ML-r2SCAN+rVV10 gives amorphous Zr0.73Sr0.2Al0.07O1.02N0.5 (remark: a learned potential made the glass) an energy of formation of -2.88 eV/atom. ML-HSE06+SOC gives an Al0.4375In0.5625As/In0.5Al0.5As0.0625P0.9375 heterostructure on In0.375Al0.625As(001) (remark: this method failed a lab check) a ΔEc (In0.5Al0.5As0.0625P0.9375 relative to In0.5625Al0.4375As) of 0.18 eV. ML-r2SCAN with HSE06's shift gives amorphous Al13Sn13Te74 (remark: a learned potential made the glass; this method failed a lab check) a predicted Tauc optical gap of 0.49 eV. ML-DFT-r2SCAN predicts that a (11-23) slab of CdIn2O4 (cadmium indium oxide) [R-3m] has a surface energy γ of 0.83 J m⁻². ML-DFT-r2SCAN predicts that Ti5Pt2 [I4/mmm] has a predicted VBM–CBM gap of 0.00 eV. ML-r2SCANh predicts that CsLuTe2 [P3m1] has a high-frequency dielectric constant of 5.62. ML-r2SCAN+rVV10 with HSE06 band edges predicts that Sr_i in Bi2Sr3Se6 [C2/m] (in the growth environment that most promotes this defect) (remark: further charges may be stable) has a formation energy ΔEf with the Fermi level at the center of the bandgap of 1.17 eV. ML-DFT-r2SCAN predicts that the (100) surface of Al3Sn [Pm-3n] has an electron work function of 4.19 eV. ML-evGW0 predicts that Ag8Pa16Se11O33 [C2] has a predicted VBM–CBM gap of 2.43 eV. ML-RPBE gives MgAl2(001) surface [I4/mmm] a RPBE-calculated hydrogen adsorption energy ΔE_H* of 0.08 eV. ML-DFT-r2SCAN gives v_Al (q = 0) in Al2Ti6Y3 [Im-3m] (at the Al-rich extreme) a formation energy E_f of 2.95 eV. an ML model of a learned potential predicts that amorphous Si0.71Mg0.29O1.4N0.21 has a specific mass of 2.53 g/cm3.